At the ML model of a dielectric-dependent hybrid + spin-orbit coupling level, the junction between BaHf<sub>0.75</sub>Ti<sub>0.25</sub>O<sub>3</sub> and Y<sub>0.5</sub>Bi<sub>0.5</sub>ScO<sub>3</sub> (substrate: SrTiO<sub>3</sub>(001)) (remark: this method failed a lab check) shows a CBO (Y<sub>0.5</sub>Bi<sub>0.5</sub>ScO<sub>3</sub> relative to BaHf<sub>0.75</sub>Ti<sub>0.25</sub>O<sub>3</sub>) of 0.88 eV.
At the ML-r2SCAN level, Ru in Ni at 900 K shows a free energy of solute segregation to grain boundaries of -0.23 eV.